# ML estimates for materials that may not exist

Q: What does ML-r²SCAN give for Pt₅AuLa₂ (0 0 1) [Cmcm]?
A: The E_vac − EF is 4.06 eV.

Q: What does ML-GGA-PBEsol give for the (010) surface of Mn2Pd3Ag [Cmmm]?
A: The E_vac − EF is 4.51 eV.

Q: What does ML-r²SCAN+rVV10 give for ZrLa₃O (1 1 0) [Pm3̄m]?
A: The E_vac − EF is 2.75 eV.

Q: What does ML-r²SCAN give for WV₄Hf (1 0 0) [F4̄3m]?
A: The E_vac − EF is 3.75 eV.